| compound | symmetry | system | method | result |
|---|---|---|---|---|
| Mn3In18Ge5Pt4 | I4/mmm, #139 | - | ML-r²SCAN | −ε′/ε″ (633 nm) 0.2 |
| BaLaZn2Bi5 | P4/mmm | - | ML-r²SCAN+rVV10 | 400–700 nm absorption cross section per volume of a sphere in water in the small-particle limit 13 μm²/μm³ |
| RuY2Sb | P4/mmm, #123 | - | ML-r²SCAN | solar absorptance αs (opaque) 44 % |
| GaMnHf | F-43m, #216 | - | ML-r²SCAN | elastic stiffness constant C12 72 GPa |
| Bi2O6Te | Ccce, #68 | evaluated at temperature T = 300 K | ML-r²SCAN | phonon frequency at which cumulative κ_lat reaches 90% of the total 327 1/cm |
| IrAu2Sc5 | I4/mcm, #140 | - | ML-r²SCAN | interband imaginary permittivity ε″ at 1 eV 37 |
| Ga6SiGePd8 | Cmme, #67 | - | ML-r²SCAN | spectral width of the hyperbolic regime 0.00 eV |
| C12H8N2O6S | Pmn21 | (210) surface | ML-r²SCAN | predicted Eg(surface) 2.2 eV |